Machine-learning estimates, not calculations

## beta-Ga$_{2}$O$_{3}$, aluminum–sodium complex ($\mathrm{Al_{Ga}}$–$\mathrm{Na_{Ga}}$)
estimated HSE06 hybrid DFT results
pairing energy for ($\mathrm{Al_{Ga}}$-$\mathrm{Na_{Ga}}$)$^{×}$ from $\mathrm{Al_{Ga}}^{×}$ + $\mathrm{Na_{Ga}}^{×}$ (energy cost of separating the pair): 0.1 eV

## bixbyite In$_{2}$O$_{3}$ (No. 206), boron–silicon complex ($\mathrm{B_{In}}$–$\mathrm{Si_{In}}$)
surrogate HSE06 hybrid DFT results
pairing energy for Fermi level at the host's own trapped hole's level (energy cost of separating the pair): 0.69 eV

## C-type Sc$_{2}$O$_{3}$, chlorine–rhenium complex ($\mathrm{Cl_{O}}$–$\mathrm{Re_{Sc}}$)
surrogate HSE06 hybrid DFT results
pairing energy for ($\mathrm{Cl_{O}}$-$\mathrm{Re_{Sc}}$)′′ from $\mathrm{Cl_{O}}^{×}$ + $\mathrm{Re_{Sc}}$′′ (energy cost of separating the pair): 1.59 eV

## o-HfO$_{2}$ (No. 29), carbon–chromium complex ($\mathrm{C_{O}}$–$\mathrm{Cr_{i}}$)
surrogate HSE06 hybrid DFT results
pairing energy for ($\mathrm{C_{O}}$-$\mathrm{Cr_{i}}$)$^{•}$ from $\mathrm{C_{O}}^{×}$ + $\mathrm{Cr_{i}}^{•}$ (energy cost of separating the pair): 2.22 eV

## zinc-blende InP (F-43m), B on In's site next to Si on In's site
ML-estimated HSE06 hybrid DFT results
pairing energy for ($\mathrm{B_{In}}$-$\mathrm{Si_{In}}$)$^{•}$ from $\mathrm{B_{In}}^{×}$ + $\mathrm{Si_{In}}^{•}$ (energy cost of separating the pair): -0.09 eV

## Si$_{2}$N$_{2}$O (No. 36), phosphorus–strontium complex ($\mathrm{P_{Si}}$–$\mathrm{Sr_{Si}}$)
surrogate HSE06 hybrid DFT results
pairing energy for ($\mathrm{P_{Si}}$-$\mathrm{Sr_{Si}}$)′ from $\mathrm{P_{Si}}^{•}$ + $\mathrm{Sr_{Si}}$′′ (energy cost of separating the pair): 2 eV

## hexagonal GaN, lutetium–niobium complex ($\mathrm{Lu_{Ga}}$–$\mathrm{Nb_{Ga}}$)
ML-estimated HSE06 hybrid DFT results
pairing energy for ($\mathrm{Lu_{Ga}}$-$\mathrm{Nb_{Ga}}$)$^{••}$ from $\mathrm{Lu_{Ga}}^{×}$ + $\mathrm{Nb_{Ga}}^{••}$ (energy cost of separating the pair): 0.21 eV

## β-Si$_{3}$N$_{4}$, beryllium–oxygen complex ($\mathrm{Be_{Si}}$–$\mathrm{O_{N}}$)
surrogate HSE06 hybrid DFT results
pairing energy for ($\mathrm{Be_{Si}}$-$\mathrm{O_{N}}$)′′′ from $\mathrm{Be_{Si}}$′′ + $\mathrm{O_{N}}$′ (energy cost of separating the pair): -0.77 eV

## ZB GaAs, arsenic-site vacancy neighboring a vanadium interstitial
surrogate HSE06 hybrid DFT results
pairing energy for ($\mathrm{V_{As}}$-$\mathrm{vanadium_{i}}$)$^{×}$ from $\mathrm{V_{As}}$′ + $\mathrm{vanadium_{i}}^{•}$ (energy cost of separating the pair): 1.69 eV

## hafnon (HfSiO$_{4}$), aluminum–hafnium complex ($\mathrm{Al_{Hf}}$–$\mathrm{Hf_{Si}}$)
estimated HSE06 hybrid DFT results
pairing energy for neutral pair from neutral constituents (energy cost of separating the pair): 0.78 eV

## α-quartz GeO2 (P3121), vacancy of O next to interstitial Na
ML-estimated HSE06 hybrid DFT results
pairing energy for neutral pair from neutral constituents (energy cost of separating the pair): 0.56 eV

## ordered Hf$_{0.5}$Zr$_{0.5}$O$_{2}$ (No. 7), boron–titanium complex ($\mathrm{B_{Zr}}$–$\mathrm{Ti_{Hf}}$), ordered alloy structure
estimated HSE06 hybrid DFT results
pairing energy for E$_{F}$ at the CBM (energy cost of separating the pair): -0.42 eV